None of the values below was calculated or measured; each is a machine-learned estimate of what the named method would yield. Some random noise has been added.

The work of separation (relaxed separated slabs minus the joined interface, per unit area, with the impurity on its preferred side) obtained with ML-r2SCAN+rVV10 for an overlayer of Mg(0001) on TiN(001) (rock salt structure) with 11.2 atoms of Cl per square nanometre at the buried interface (remark: this method has passed no lab check, and failed one on pairs that react) is 0.84 J/m².
Estimated defect-pair binding energy (all species neutral, positive for attraction) for Al at an interstitial site in the first coordination shell of the Ag_Ge substitutional defect in GeO2 (P42/mnm) (ML-HSE06): 4.9 eV.
Within the ML-HSE06 approximation, the neutral-pair binding energy (positive when the pair is more stable than its separate neutral parts) for the 1NN complex of interstitial W with substitutional Mg on the Zr site in ZrSiO4 (I41/amd) takes the value 6.8 eV.
When Se on the Si sublattice placed at the ZrCu5-on-Si(111) interface (remark: an idealized interface) is treated with ML-r2SCAN, the dopant segregation energy (best interface site relative to the semiconductor interior, negative if the interface is preferred) is about -1.8 eV.
Q: What is the ML-r2SCAN relaxed work of separation for Pb(111) bonded to B-ended aluminium diboride-type ZrB2(0001) with S at a coverage of 1.14 ML in between (remark: not checked against measurements)? A: about 0.6 J/m2.
ML-HSE06 predicts the neutral-pair binding energy (positive when the pair is more stable than its separate neutral parts) for a complex of substitutional vanadium on the Si site and an extra Sc atom between lattice sites at nearest-neighbour separation in SiGe to be 1.54 eV.
When C on a host lattice site located at the Si(001)/RhGe (MnP type) boundary (remark: an idealized interface) is treated with ML-r2SCAN, the energy of segregation (dopant at the optimal interface site minus dopant in the semiconductor) is about -1.0 eV.
With exchange and correlation described by ML-HSE06, the binding energy (cost of moving the two defects far apart, all species neutral) for the first-neighbour pair formed by a single H interstitial and the Y_Ge substitutional defect in SiGe (F-43m) is about 2.57 eV.
The table lists the ML-r2SCAN segregation energy for an extra H atom between lattice sites at the plane of contact between Co and Si(001) (remark: an idealized interface) as -0.9 eV.
Within the ML-r2SCAN+rVV10 approximation, the relaxed work of separation (cost per unit area of detaching the film, with the impurity on the more favourable face) for Pd(111)/C-ended WC(0001) (tungsten carbide structure) with a sheet density of 6.8e14 Cl atoms per cm² between film and substrate (remark: this method has passed no lab check, and failed one on pairs that react) takes the value about 1.5 J/m2.
For an overlayer of Mo(110) on Ni2Si(100) (Co2Si structure) with 12.9 atoms of C per square nanometre at the buried interface (remark: this method has passed no lab check, and failed one on pairs that react), we find the ML-r2SCAN+rVV10 separation energy per unit area (after relaxation, impurity kept on the side that minimizes the energy) to be 2.6 J/m2.
In the ML-HSE06 description of β-Si3N4 containing Sb substituting for N and Pd at an interstitial site as nearest neighbours, the complex binding energy (sum of the two neutral formation energies minus that of the neutral pair) is 0.7 eV.
Turning to the Ag(111)/Ta3N5(110) (pseudobrookite structure) junction incorporating 0.38 ML of N (remark: not checked against measurements), the ML-r2SCAN separation energy per unit area (after relaxation, impurity kept on the side that minimizes the energy) amounts to 0.0 J/m2.
[ML-r2SCAN] The relaxed work of adhesion for Mo(110)/Ta3N5(110) (pseudobrookite structure) with 8.9 B atoms per square nanometre between film and substrate (remark: not checked against measurements) is 1.6 J/m2.
The binding energy (cost of moving the two defects far apart, all species neutral) that ML-HSE06 assigns to a pair of adjacent defects in ZnSe comprising a single Mo atom replacing Zn and an interstitial Al atom is 1.8 eV.
